A fitted model's guesses for real and hypothetical materials:

With ML-r2SCAN with HSE06 band edges, we obtain for the Pt₂Si/SiGe (110) contact (remark: this method failed a lab check) a hole barrier of 0.23 eV.

With ML-DFT-r2SCAN, we obtain for ordered Rb₁.₅Na₀.₅Mg₃SnO₆ (C2/m, no. 12) a density of 4.69 g/cm³.

With ML-DFT-r2SCAN, we obtain for YAuPtGa (R-3m, no. 166) a mean interband ε2 from 800 to 2500 nm of 37.6.

Calculations on CaMgP₄O₁₂ (Cc, no. 9) with ML-DFT-r2SCAN yield a net moment of 0.000 μB per atom.